Estimated by a model fitted to DFT

| Compound | Space group | Case | Method | Result |
|---|---|---|---|---|
| rutile GeO2 | P42/mnm | fluorine atom occupying an oxygen site next to a Ti_Ge substitution | ML-estimated HSE06 | binding energy for all-neutral constituents 0.12 eV |
| zinc-blende SiGe | - | Al_Si-P_Ge pair, an ordered alloy | surrogate HSE06 | binding energy (attraction positive) for Al_Si(-1) + P_Ge(+1) → Al_Si–P_Ge(0) 0.73 eV |
| diamond-cubic Ge | Fd-3m | Zn_Ge-H_i complex | ML-predicted HSE06 | binding energy (positive if they attract) (Fermi level at mid-gap) 1.1 eV |
| 4H-SiC | - | O on C's site next to interstitial Co | estimated HSE06 | energy lowering upon pairing, O_C(0) + Co_i(0) → O_C–Co_i(0) 1.46 eV |